# Properties predicted by machine learning for known or invented materials

Formula	Space group	System	Functional	Remark	E(0/+) - E_VBM [eV]
MoSiP2S	P3m1, No. 156	native silicon interstitial (Si_i)	ML-r2SCAN with HSE06 band edges	further charges may be stable	0.8
silver manganese aluminum sulfide (AgMn2AlS4)	I-42m, No. 121	vanadium substituting for manganese	ML-DD-RSH-CAM	further charges may be stable	1.8
In(SO3)(OH)	P-1, No. 2	native hydrogen interstitial (H_i)	ML-r2SCAN with HSE06 band edges	further charges may be stable	3.6
rubidium scandium sulfide (RbScS2)	R-3m, No. 166	cobalt substituting for scandium (Co_Sc)	ML-HSE06 hybrid DFT	further charges may be stable	0.2